Surrogate-model predictions

crystalline InGaZnO4, with Ga and Zn ordered in rows, substitutional K on the Zn sublattice beside an Al_Ga substitution; ML-predicted HSE06; E_B (neutral): 0.11 eV